README: all listed values are machine-learned estimates of what the stated method would give and should not be cited as calculations or measurements. Some random noise has been added.

With ML-predicted hybrid DFT (HSE06), the binding energy (positive if they attract) (between neutral defects) for an interstitial Cr atom complexed with an interstitial Na atom in silicon-I is 0.7 eV.
The ML-predicted DFT (r2SCAN) functional places the segregation energy per dopant atom for the a-Tm0.7Al0.3O0.91N0.39/SiGe3 (001) heterointerface hosting substitutional sulfur on the Si site (remark: an idealized interface; a learned potential made the glass) at about -2.91 eV.
The pair binding energy (energy released on pairing) for neutral defects that ML-predicted hybrid DFT (HSE06) assigns to the Sc-Mn pair (Sc_i–Mn_Si) in Si-I is 2.5 eV.
ML-predicted hybrid DFT (HSE06) predicts the pairing energy (positive if bound) for neutral defects for a pair made of interstitial Co and a Nb dopant on a Si site in zinc-blende Si₀.₅Ge₀.₅ (ordered alloy) to be 1.3 eV.
ML-predicted DFT (r2SCAN) | one chlorine atom in an interstitial position at the interface of NbO on Ge (111) (remark: an idealized interface) | interfacial segregation energy (energy at the preferred interface site, taking the semiconductor interior as zero) | about -4.18 eV
Checked the ML-predicted DFT (r2SCAN) energy of segregation (dopant at the optimal interface site minus dopant in the semiconductor) for interstitial boron at the Si (111) face beneath a layer of Li (bcc) (remark: an idealized interface) and got -3.43 eV.
The value we adopt for the ML-predicted DFT (r2SCAN) relaxed film-substrate work of separation of a film of Bi (0001) on Pd2Si (0001) with 4.2e14 atoms/cm² of hydrogen at the interface (remark: not checked against measurements) is 0.6 J/m2.
As for the V(Ge)-Nb(Ge) associate in zincblende SiGe (ordered arrangement of the alloy atoms), the E_bind (isolated defects minus complex) for neutral defects with ML-predicted hybrid DFT (HSE06) comes out at 3.1 eV.
In this work, the binding energy (positive if they attract) (between neutral defects) for N substituting for O next to Cu substituting for In in bixbyite indium oxide (Ia-3) at the ML-predicted hybrid DFT (HSE06) level is 0.87 eV.
Density functional theory with ML-predicted hybrid DFT (HSE06) puts the Eb (neutral pair from neutral constituents, isolated defects minus complex) for the Cr–Hf complex (Cr_Si–Hf_i) in Si at 2.7 eV.
The short answer is that the ML-predicted DFT (r2SCAN) relaxed film-substrate work of separation for the Ag (111)/VN (001) stack with 11.9 sulfur atoms per square nanometre between the layers (remark: not checked against measurements) is 0.39 J/m2.
For a vacancy of As next to interstitial Ti in zinc-blende GaAs (F-43m), we find the ML-predicted hybrid DFT (HSE06) binding energy (positive if they attract) (between neutral defects) to be 2.54 eV.
For the Ru (0001)/SrO (110) junction incorporating 4.5 atoms of manganese per square nanometre (remark: not checked against measurements), we find the ML-predicted DFT (r2SCAN) relaxed film-substrate work of separation to be 2.4 J/m2.
The value we adopt for the ML-predicted hybrid DFT (HSE06) E_bind (positive means attraction) for neutral pair from neutral constituents of the Cd–Ag complex (Cd_Si–Ag_i) in diamond cubic Si is about 1.8 eV.
